CuAg2ZnGa (Imm2) by ML-r2SCAN => interband ε2 at 1.25 eV 25.6
Y2O3-Al2O3 glass (molar ratio 79:21) by ML-r²SCAN+rVV10 (remark: a learned potential made the glass) => average bond length 2.216 angstrom
Li2Sn3S7 (R3) by ML-r2SCAN => estimated smallest valence-to-conduction band separation at the same k-point 1.78 eV
NH4B11O16(OH)2 (R3m) by ML-r²SCAN+rVV10 shifted to the HSE06 gap => energy at which direct absorption first reaches 1 per micrometre 8.33 eV
Y2Se2S (Cmc2_1), temperature: 300 K by ML-r²SCAN+rVV10 => c-axis lattice thermal conductivity 2.10 W/(m·K)
LaIrZn (P-62m) by ML-r2SCAN => interband ε2 at 0.5 eV 64
Y2NiSnSe6 (P2_1/c), temperature: 300 K by ML-r2SCAN => c-axis lattice thermal conductivity 1.11 W/(m·K)
face-centered cubic Pt(111)/zinc-blende BN(111)B by ML-r²SCAN+rVV10 with HSE06 band edges (remark: this method failed a lab check) => p-type barrier height 1.75 eV